Surrogate-model predictions

Calculations on interstitial Fe diffusion in cuprite Cu2O (#224) (neutral charge state) with estimated r²SCAN yield a migration barrier of 0.55 eV. With estimated HSE, we obtain for I migration by the vacancy mechanism in Si (Fd-3m) (diamond-cubic, on Si's site, paired with a vacancy of Si, charge +1) a migration barrier of 1.66 eV. Calculations on Hf migration by the interstitial mechanism in ZnSe (F-43m) (zinc-blende, charge +2) with estimated r²SCAN yield a migration barrier of 1.26 eV. Calculations on V_Te-mediated N_Te diffusion in zinc-blende CdTe (#216) (3+ charge state) with estimated r²SCAN yield a migration barrier of 1.24 eV. Calculations on interstitial W diffusion in orthorhombic Si2N2O (#36) (3+ charge state) with surrogate r²SCAN yield a migration barrier of 1.12 eV. With estimated r²SCAN, we obtain for V_Ru-mediated Lu_Ru diffusion in hcp Ru (#194) a migration barrier of 2.64 eV. With ML-predicted r²SCAN, we obtain for V_Hf-mediated Lu_Hf diffusion in polar orthorhombic HfO2 (#29) (5- charge state) a migration barrier of 2.94 eV. Calculations on V_Sc-mediated Hf_Sc diffusion in bixbyite Sc2O3 (#206) (2- charge state) with estimated r²SCAN yield a migration barrier of 3.15 eV.